Estimates, from a fitted model

compound | ML-estimated volume per atom [Å³ per atom]
Cs2Ge3S3Te2 is 32.5
Cu3LiO12Ru4 (Im-3) is 9.89
SrAg0.11Li0.89Sb is 27.8
Ag6GeS8W (P6_3mc) is 22.0
Cs3GeHMo2O13 is 17.97
Ta8Ag3 (C2/m) is 17.73
B3LuO9Sr3 is 12.70
CuGe4O12Sm2 is 13.47
TiNbO3 is 11.29
B4Dy2O12Sr3 is 12.50
B10FeNd2 is 10.07
TmN0.9O0.1 is 13.79
cesium tetrachloromanganate(II) (Cs2MnCl4) is 32.2
BFH4NO4Sb is 10.14
C14H16NiO2V2S4 is 11.56
AsS4Sc is 23.0
CoF4InRh7 (Pna2_1) is 13.41
PPbSe4Tl is 27.9
SbRhClF3 is 18.07
Al8Cu4Sr is 16.08
Hf6NbSn4 is 21.1
EuGe2Mn is 20.4
Gd2K6O13S5 is 16.76
LuP3H9C3O3 is 11.98
Rb3NbAs2O9 is 17.43
SmRbB2 is 24.0
BFe14Li2 is 11.80
Ce2NaK5Se6O24 (C2/m) is 16.24
BaFe2As2HO9 is 12.79
H2K3NaO13V4 is 14.59
Cl7Mo3Ni (Pn-3) is 22.5
MgP2 (Pna2_1) is 22.5